# Estimates from a network trained on simulations for possibly hypothetical materials (not calculations)

formula, method, remark, average cation coordination number
amorphous Te61Nb32La7 oxide, ML-r²SCAN+rVV10, a learned potential made the glass, 4.81
glassy (SnO2)0.731(Ga2O3)0.198(SiO2)0.072, ML-r²SCAN+rVV10, a learned potential made the glass, 5.41
glassy Ba0.59P0.41O0.73N0.59, ML-r²SCAN+rVV10, a learned potential made the glass, 5.64
glassy Al0.68Zr0.32O1.33N0.22, ML-r²SCAN+rVV10, a learned potential made the glass, 5.04
amorphous B32Si28Zr26Al14 oxide, ML-r²SCAN+rVV10, a learned potential made the glass, 4.28
glassy (Bi2O3)0.439(ZrO2)0.561, ML-r²SCAN+rVV10, a learned potential made the glass, 5.59
glassy Si0.5Y0.3Al0.2O1.32N0.29, ML-r²SCAN+rVV10, a learned potential made the glass, 4.81
"glassy ZnO–In2O3–Ga2O3 (68.4 mol% ZnO, 19.1 mol% In2O3, 12.5 mol% Ga2O3)", ML-r²SCAN+rVV10, a learned potential made the glass, 4.64
glassy (TiO2)0.53(ZrO2)0.4(HfO2)0.07, ML-r²SCAN+rVV10, a learned potential made the glass, 6.14
amorphous Zr60Ta20Te20 oxide, ML-r²SCAN+rVV10, a learned potential made the glass, 5.86
glassy Si0.92Ca0.08O0.32N1.07, ML-r²SCAN+rVV10, a learned potential made the glass, 4.19
"glassy In2O3–SnO2–ZnO (78.6 mol% In2O3, 16.1 mol% SnO2, 5.4 mol% ZnO)", ML-r²SCAN+rVV10, a learned potential made the glass, 5.63
amorphous Si₀.₄₉B₀.₂₈Zr₀.₁₄Na₀.₀₉O₁.₇₂₅, ML-r²SCAN+rVV10, a learned potential made the glass, 4.11
amorphous In35Sn28Nb26Zn11 oxide, ML-r²SCAN+rVV10, a learned potential made the glass, 5.63
glassy (Nb2O5)0.333(HfO2)0.667, ML-r²SCAN+rVV10, a learned potential made the glass, 6.06
glassy (ZnO)0.51(In2O3)0.183(Al2O3)0.124(SiO2)0.183, ML-r²SCAN+rVV10, a learned potential made the glass, 4.60
glassy (ZnO)0.51(PbO)0.32(SnO2)0.17, ML-r²SCAN+rVV10, a learned potential made the glass, 4.49
amorphous Te56Hf39Al5 oxide, ML-r²SCAN+rVV10, a learned potential made the glass, 4.87
glassy (ZnO)0.594(In2O3)0.143(GeO2)0.137(MgO)0.126, ML-r²SCAN+rVV10, a learned potential made the glass, 4.63
glassy (HfO2)0.71(Ta2O5)0.239(Al2O3)0.052, ML-r²SCAN+rVV10, a learned potential made the glass, 6.05
glassy (SiO2)0.697(B2O3)0.143(ZnO)0.126(ZrO2)0.034, ML-r²SCAN+rVV10, a learned potential made the glass, 3.76
glassy (Bi2O3)0.81(Ta2O5)0.19, ML-r²SCAN+rVV10, a learned potential made the glass, 5.38
glassy (TiO2)0.584(HfO2)0.335(Y2O3)0.081, ML-r²SCAN+rVV10, a learned potential made the glass, 6.12
amorphous HfSiZrNbOx (Hf:Si:Zr:Nb = 38:34:14:14), ML-r²SCAN+rVV10, a learned potential made the glass, 5.34